Formula & Theory & Remark & Result \\
\hline
BaO(100) (Fm-3m) grown on BaAu$_{2}$P$_{4}$(001) (Fddd) & ML-r2SCAN+rVV10 with HSE06 band edges & - & band offset VBM(BaO) − VBM(BaAu$_{2}$P$_{4}$) -1.4 eV \\
Pnma GdAlO3(001) on P42/mnm TiO2(101), fit 2 & ML-r2SCAN+rVV10 with HSE06 band edges & 4f levels left out & band offset VBM(GdAlO$_{3}$) − VBM(TiO$_{2}$) -0.9 eV \\
WSe$_{2}$(0001) (P6$_{3}$/mmc) grown on LaSeF(0001) (P6$_{3}$/mmc) & ML-r2SCAN+rVV10 with HSE06 band edges & - & band offset VBM(WSe$_{2}$) − VBM(LaSeF) -0.4 eV \\
XeIF$_{7}$(112) (I4/m) grown on InAs(110) (F-43m) & ML-r2SCAN+rVV10 with HSE06 band edges & - & band offset VBM(XeIF$_{7}$) − VBM(InAs) -3.0 eV \\